Predictions of a model fitted to DFT (not calculations).

formula	symmetry	system	method	remark	result
CuInSi2Ti5	I4/m, No. 87	-	ML-DFT (PBEsol)	-	estimated bandgap 0.0 eV
Sr2(OH)2BrCl	P3m1	-	ML-r2SCAN meta-GGA	-	estimated bandgap 5.0 eV
ZnP4	P1	-	ML-HSE06 + spin-orbit coupling	-	hole effective mass m_p* 0.4 m₀
non-crystalline Al0.12As0.4Te0.36Se0.12	-	-	an ML model of a learned potential	-	volumetric mass density 4.9 g/cm3
Al2O3	C2/m, No. 12	interstitial K	an ML model of the study of a defect (r2SCAN, against HSE06's band edges)	further charges may be stable	defect formation energy at mid-gap under the most favorable growth conditions 7.8 eV
ML SnS supported on Rh (111)	-	-	ML-r2SCAN+rVV10	-	ideal work of separation (unrelaxed) 2.0 J m-2
LaGaN3	Imma	-	ML-HSE06 hybrid DFT	-	estimated bandgap 0.0 eV
La	P63/mmc	dilute Ga solute	ML-r2SCAN meta-GGA	-	impurity solution energy relative to its pure element -0.9 eV
Dy2Ge2O10TiZn	C2, No. 5	Sb-on-Ge substitution	ML-r2SCAN with HSE06 band edges	further charges may be stable; 4f levels left out	donor level (+/0) above E_v 3.6 eV
F13O3P2Rb4Tl2V	P2_1, No. 4	-	ML-HSE06 hybrid DFT	-	estimated bandgap 3.9 eV
MgZnSe2	R3m	N on Se's site, in the growth that favours it most	ML-r2SCAN+rVV10 with HSE06 band edges	further charges may be stable	defect formation enthalpy with the Fermi energy at midgap 1.5 eV
Ti(0001) on Ta3N5(011) (pseudobrookite structure)	-	-	ML-r2SCAN+rVV10 with HSE06 band edges	-	electron injection barrier 0.2 eV